Machine-learning estimates, not calculations

compound; theory; remark; work of separation [J/m²]
Ir3Ge7(100)/ThRh3(100); ML-r²SCAN+rVV10; -; 4.55
Fm-3m KCl(100) on Fm-3m Ar(111); ML-r²SCAN+rVV10; -; 0.07
Co2MnSn(111)/YGe3(021); ML-r²SCAN+rVV10; -; 3.55
ZrRu(100)/ScAlO3(100); ML-r²SCAN+rVV10; this method failed a lab check: work of separation; 2.37
Nb(100)/HfS2(0001); ML-r²SCAN+rVV10; this method failed a lab check: work of separation; 2.21
HgPo(100)/PbS(100); ML-r²SCAN+rVV10; this method failed a lab check: work of separation; 0.7
PdAs2(110)/Cs2PtCl6(110); ML-r²SCAN+rVV10; this method failed a lab check: work of separation; 0.32
NiMnSb(111)/ZrSi2(021); ML-r²SCAN+rVV10; -; 2.79
Fd-3m Si(110) on R-3m CaCN2(01-12); ML-r²SCAN+rVV10; -; 1.2
P4/mbm YB4(001) on Ia-3 In2O3(100); ML-r²SCAN+rVV10; this method failed a lab check: work of separation; 3.17
V(110)/LaScO3(100); ML-r²SCAN+rVV10; this method failed a lab check: work of separation; 2.58
Im-3m W(110) on Pm-3m LaPb3(100); ML-r²SCAN+rVV10; -; 2.53